{"compound": "BaSrZnSbAs", "space_group": "Cmc21", "system": "at 300 K", "method": "ML-r²SCAN+rVV10", "lattice thermal conductivity in 100 nm grains [W/(m K)]": 1.27}